These calculated values have been blurred a little, so none is exact.

The approximate r2SCAN functional places the solute energy relative to the main interface site (substituted for Al, second atomic layer on the AlN side) for Fe in place of Al or Ga at the interface of AlN on GaN(0001) (2.85×10¹⁴ per cm²) at 0.02 eV.
The short answer is that the approximate r2SCAN highest transition-state energy among solute hops for Ag migration by the vacancy mechanism in Ti (P63/mmc, hcp, on Ti's site, paired with a vacancy of Ti) is 0.85 eV.
If approximate r2SCAN is used for Sn in place of Al or In at the interface of In0.5Al0.5As on InP(001) (0.72×10¹⁴ per cm²), the resulting interfacial segregation energy relative to bulk In0.5Al0.5As is 0.0 eV.
In this work, the energy of segregation from the silicon interior to the interface for the Si0.75Ge0.25/Si(110) heterojunction with Al on an interfacial Ge or Si site (sheet concentration of 0.6×10¹⁴ atoms/cm²) (remark: the alloy is an ordered stand-in) at the approximate r2SCAN level is about -0.18 eV.
Checked the approximate r2SCAN+rVV10 work of adhesion W_adh for rigid separation for ML InSe/Ag(110) and got 0.00 J/m2.
Checked the approximate r2SCAN+rVV10 with HSE06 band edges hole barrier from Ca2SnO4 into MgSiN2 for Ca2SnO4(101) (Pbam) grown on MgSiN2(100) (Pna2_1) and got about -0.9 eV.
Method: approximate r2SCAN; property: interfacial segregation energy relative to bulk Al0.5Ga0.5As; structure: Bi_As at the Al0.5Ga0.5As/GaAs(001) interface (sheet concentration of 1.56×10¹⁴ atoms/cm²); value: about -0.2 eV.
